A fitted model's guesses for materials that may not exist (not simulated directly)

At the ML-r2SCAN+rVV10 level, a-(SiO₂)₀.₆₂₁(K₂O)₀.₂₃₄(Al₂O₃)₀.₁₀₃(B₂O₃)₀.₀₄₁ (remark: a learned potential made the glass) shows an E-modulus of 38.9 GPa. At the ML-r2SCAN+rVV10 level, a-(SrO)₀.₆₈₁(ZrO₂)₀.₁₆(Al₂O₃)₀.₀₆₄(HfO₂)₀.₀₉₆ (remark: a learned potential made the glass) shows an E-modulus of 71 GPa.